Estimates for ideal, clean interfaces

{"formula": "KLaO2(10-14) (R-3m)/LaSeF(10-10) (P63/mmc) junction", "xc": "ML-estimated r2SCAN+rVV10", "work of separation [J m-2]": 0.46}
{"formula": "CuGaS2(101) (I-42d)/FeAs2(010) (Pnnm) junction", "xc": "ML-estimated r2SCAN+rVV10", "work of separation [J m-2]": 0.7}
{"formula": "SiO2(001) (P41212)/B(01-12) (R-3m) junction", "xc": "ML-estimated r2SCAN+rVV10", "work of separation [J m-2]": 3.56}
{"formula": "W2C(010) (Pbcn)/FeSn(10-10) (P6/mmm) junction", "xc": "ML-estimated r2SCAN+rVV10", "work of separation [J m-2]": 3.49}
{"formula": "YRh2(100) (Fd-3m)/ThP(100) (Fm-3m) junction", "xc": "ML-estimated r2SCAN+rVV10", "work of separation [J m-2]": 2.6}
{"formula": "Pd(111) on a shcherbinaite-structured V2O5(001) substrate", "xc": "ML-estimated r2SCAN+rVV10", "remark": "this method failed a lab check: a work of adhesion's change between two substrates", "work of separation [J m-2]": 0.8}
{"formula": "Pm-3m TiTc(100) on Pm-3m SmRh(100)", "xc": "ML-estimated r2SCAN+rVV10", "work of separation [J m-2]": 4.75}
{"formula": "TmIn3(110) (Pm-3m)/C(100) (Fd-3m) junction", "xc": "ML-estimated r2SCAN+rVV10", "remark": "this method failed a lab check: work of separation", "work of separation [J m-2]": 3.58}
{"formula": "Hf(0001) on Re-ended ReB2(0001) (rhenium diboride structure)", "xc": "ML-estimated r2SCAN+rVV10", "remark": "this method has passed no lab check, and failed one on pairs that react", "work of separation [J m-2]": 5.08}
{"formula": "LaMg3(110) (Fm-3m)/Sr3P2O8(01-12) (R-3m) junction", "xc": "ML-estimated r2SCAN+rVV10", "remark": "this method failed a lab check: work of separation", "work of separation [J m-2]": 1.1}
{"formula": "NdScO3(100) (Pnma)/Ca3WO6(10-1) (P21/c) junction", "xc": "ML-estimated r2SCAN+rVV10", "work of separation [J m-2]": 2.5}
{"formula": "C(0001) (P63/mmc)/In2Ge2O7(010) (C2/m) junction", "xc": "ML-estimated r2SCAN+rVV10", "remark": "this method failed a lab check: work of separation", "work of separation [J m-2]": 0.34}
{"formula": "Ag3PS4(010) (Pmn21)/AlP(111)B (F-43m) junction", "xc": "ML-estimated r2SCAN+rVV10", "work of separation [J m-2]": 0.53}
{"formula": "RbSmO2(10-14) (R-3m)/Sr2GeSe4(100) (Ama2) junction", "xc": "ML-estimated r2SCAN+rVV10", "work of separation [J m-2]": 0.64}
{"formula": "K2PdCl4(001) (P4/mmm)/BaS3(001) (P-421m) junction", "xc": "ML-estimated r2SCAN+rVV10", "work of separation [J m-2]": 0.21}
{"formula": "ScAl3N4(010) (Cm) [wurtzite (11-20)]/ZnSnF6(01-12) (R-3) junction", "xc": "ML-estimated r2SCAN+rVV10", "work of separation [J m-2]": 2.21}
{"formula": "Li(110) (Im-3m)/Mg3P2(110) (Ia-3) junction", "xc": "ML-estimated r2SCAN+rVV10", "remark": "this method failed a lab check: work of separation", "work of separation [J m-2]": 1.23}
{"formula": "Pd(111) on a wurtzite-structured AlN(10−10) substrate", "xc": "ML-estimated r2SCAN+rVV10", "remark": "this method failed its lab check", "work of separation [J m-2]": 2.7}
{"formula": "TaN(10-10) (P-62m)/TaAs2(10-1) (C2/m) junction", "xc": "ML-estimated r2SCAN+rVV10", "work of separation [J m-2]": 2.28}
{"formula": "P63/mmc Ru(0001) on R3m MoS2(0001)", "xc": "ML-estimated r2SCAN+rVV10", "remark": "this method failed a lab check: work of separation", "work of separation [J m-2]": 1.71}
{"formula": "Ni2B(110) (I4/mcm)/NbPd3(112) (I4/mmm) junction", "xc": "ML-estimated r2SCAN+rVV10", "work of separation [J m-2]": 4.02}
{"formula": "Y2C(10-14) (R-3m)/TaAs(001) (I41md) junction", "xc": "ML-estimated r2SCAN+rVV10", "work of separation [J m-2]": 2.65}
{"formula": "ThOS(001) (P4/nmm)/Rb2S(111) (Fm-3m) junction", "xc": "ML-estimated r2SCAN+rVV10", "work of separation [J m-2]": 0.23}
{"formula": "ThRh3(100) (Pm-3m)/Co2Si(001) (Pnma) junction", "xc": "ML-estimated r2SCAN+rVV10", "work of separation [J m-2]": 4.43}